Machine-learning estimates, not calculations

crystal; theory; remark; interface separation energy [J/m^2]
SrGa4 (112) [I4/mmm]/NbO (100) [Pm-3m]; ML-estimated r²SCAN+rVV10; -; 2.66
Ta2C (01-11) [P-3m1]/Nb3B2 (110) [P4/mbm]; ML-estimated r²SCAN+rVV10; -; 4.33
RuO2 (110) [P42/mnm]/Ba2Bi2O5 (100) [P21/c]; ML-estimated r²SCAN+rVV10; this method failed a lab check: work of separation; 1.26
Ni3Sn4 (001) [C2/m]/W (100) [Im-3m]; ML-estimated r²SCAN+rVV10; -; 3.56
P63/mcm Hf5Si3(10-10) on Cmcm TlI(001); ML-estimated r²SCAN+rVV10; this method failed a lab check: work of separation; 1.4
NiGe (011) [Pnma]/CaSe (100) [Fm-3m]; ML-estimated r²SCAN+rVV10; this method failed a lab check: work of separation; 0.62
Ni3Si (111) [Pm-3m]/NbB (001) [Cmcm]; ML-estimated r²SCAN+rVV10; -; 4.4
CaAl4O7 (100) [C2/c]/BaTe3 (100) [P-421m]; ML-estimated r²SCAN+rVV10; -; 0.32
MoC (10-10) [P-6m2]/YNiSb (110) [F-43m]; ML-estimated r²SCAN+rVV10; this method failed a lab check: work of separation; 3.03
I41/amd Zr9S2(001) on Pm-3n Mo3Ge(100); ML-estimated r²SCAN+rVV10; -; 4.53
V3S (110) [I-42m]/YPt2 (110) [Fd-3m]; ML-estimated r²SCAN+rVV10; -; 3.04
P-3m1 Zr5Te6(10-10) on P21/m TaSe3(10-1); ML-estimated r²SCAN+rVV10; -; 0.37